{"compound": "amorphous SiO2/HfO2 interface modified by an oxide layer of 75 at.% Tm and 25 at.% B on a cation basis", "method": "ML-r2SCAN", "remark": "a learned potential made the glass; this method failed a lab check; the HfO2 is largely crystalline", "threshold shift [V]": -0.212}